# Neural-network predictions for possibly hypothetical materials (not first-principles results)

[ML-DFT-r2SCAN] B2UPuO8 (Pmmm): effective mass of holes in the c direction = 6.7 m₀
[ML-DFT-r2SCAN] Sc6Pt5Al (Immm): volume-normalised absorption cross-section of a small spherical particle in water over 400–700 nm = 26.1 μm²/μm³
[ML-DFT-r2SCAN] Y3NiPt2Sn3 (P-62m): real dielectric function ε1(633 nm) = 1.9
[ML-DFT-r2SCAN] CaCuSb2 (P4/nmm): electronic density of states at the Fermi level N(EF) = 0.429 per eV per atom
[ML-r2SCAN+U] CaMn(TeO4)2 (I-4m2), calculated at 300 K: upper cut-off frequency enclosing 50% of the integrated spectral thermal conductivity κ(ω) = 64.8 1/cm
[ML-DFT-r2SCAN] BaRu4O8 (I4/m): −ε1/ε2 at 633 nm = 0.02
[ML-r2SCAN + spin-orbit coupling] H24C12N16O5 (P-1): spin-splitting coefficient α for conduction electrons = 0.0000 eV Å
[ML-DFT-r2SCAN] La2AuCu3Ga4 (P-4m2): reflectance at 550 nm = 56.2 %
[ML-DFT-HSE06] HgZn3Se4 (P-43m), Se on Zn's site (remark: further charges may be stable): donor level (+/0) below Ec = 1.12 eV
[ML-DFT-HSE06] KTlCu2Cl4 (I222): estimated smallest direct gap = 4.04 eV
[ML-DFT-r2SCAN] Li4ScGaO6 (Pna2_1), calculated at 300 K: κ_lat (grain size 100 nm) = 4.8 W/m-K
[ML-DFT-r2SCAN] Y4TaPd10Pt13 (Pmmm): reflectance at 650 nm = 62.5 %